Sr2Ni4AlSi3 [P-4m2] by ML-r2SCAN meta-GGA → unscreened free-carrier plasma energy ħω_p 4.47 eV
Pr2Ni2Cd [P4/mbm] by ML-r2SCAN meta-GGA → E 72 GPa
CaScFe2Si2N [Cm] by ML-r2SCAN meta-GGA → spin polarization at the Fermi level 1 %
CoPtCuGa [F$\bar{4}$3m, #216] by ML-r2SCAN meta-GGA → Poisson ratio 0.369
CaHf$_{2}$Ta$_{2}$V$_{2}$ [Cmmm, #65] by ML-r2SCAN meta-GGA → C$_{abs}$/V of a small sphere in water (400–700 nm) 15.9 μm²/μm³
film of Pb(001) on Y$_{2}$SiO$_{5}$($\bar{1}$11) by ML-r²SCAN+rVV10 (remark: this method failed a lab check) → equilibrium wetting angle θ$_{eq}$ 85 °
Zr3Nb5Zn8Pd6 [Cmmm], neutral Nb vacancy by ML-r2SCAN meta-GGA → vacancy-induced Δμ$_{tot}$ 0.002 Bohr magnetons
SrZr(BO$_{3}$)$_{2}$ [Pmc2$_{1}$, #26] by ML-r²SCAN+rVV10 → second-order elastic constant C$_{33}$ 130 GPa